1. MgOs on amorphous HfO2: ML-r2SCAN (remark: a learned potential made the glass; this method failed a lab check) effective work function 3.37 eV
2. crystalline Ti3Nb/a-ZrO2 interface: ML-r2SCAN (remark: a learned potential made the glass; this method failed a lab check) effective work function 3.60 eV
3. largely disordered W3Ag on amorphous Al2O3: ML-r2SCAN (remark: a learned potential made the glass; this method failed a lab check) effective work function 4.22 eV
4. NiTi/a-HfSiO4 interface, with 7 O/nm² at the interface: ML-r2SCAN (remark: a learned potential made the glass; this method failed a lab check) effective work function 4.28 eV
5. IrSc/a-ZrO2 interface: ML-r2SCAN (remark: a learned potential made the glass; this method failed a lab check) effective work function 3.72 eV
6. crystalline Ru3Nb/a-ZrO2 interface: ML-r2SCAN (remark: a learned potential made the glass; this method failed a lab check) effective work function 4.20 eV
7. largely disordered TcTa on amorphous ZrO2 with 7 O/nm² between them: ML-r2SCAN (remark: a learned potential made the glass; this method failed a lab check) effective work function 4.12 eV
8. Co3W/a-ZrO2 interface: ML-r2SCAN (remark: a learned potential made the glass; this method failed a lab check) effective work function 4.30 eV
9. Nb3Sc on amorphous Al2O3: ML-r2SCAN (remark: a learned potential made the glass; this method failed a lab check) effective work function 3.61 eV
10. crystalline Lu3Mo/a-Al2O3 interface, with 4.5 O/nm² at the interface: ML-r2SCAN (remark: a learned potential made the glass; this method failed a lab check) effective work function 3.19 eV
11. TlCu/a-Al2O3 interface: ML-r2SCAN (remark: a learned potential made the glass; this method failed a lab check) effective work function 3.87 eV
12. largely disordered Zr3Ni/a-HfO2 interface: ML-r2SCAN (remark: a learned potential made the glass; this method failed a lab check) effective work function 3.56 eV